These calculated values have been blurred a little, so none is exact

approximate hybrid DFT (HSE06) gives P on S's site next to a vacancy of Mo in 2H-MoS2 in P63/mmc (remark: P_S–v_Mo(0) can rearrange into a lower defect; P_S–v_Mo(-1) can rearrange into a lower defect; P_S–v_Mo can rearrange into a lower defect) a transition level below conduction band (0/-1) of 0.98 eV.
approximate hybrid DFT (HSE06) predicts that the Mg_B-v_N associate in hexagonal boron nitride has a transition level below conduction band (0/-1) of 1.3 eV.
approximate hybrid DFT (HSE06) gives Hf on Y's site next to interstitial O in cubic Y2O3 in Ia-3 a transition level below conduction band (-1/-2) of -0.65 eV.
approximate hybrid DFT (HSE06) gives the N_O-Y_Ge associate in hexagonal germanium dioxide (remark: N_O–Y_Ge can rearrange into a lower defect; the host may rearrange around N_O–Y_Ge(+1)) a transition level below conduction band (+1/0) of 2.23 eV.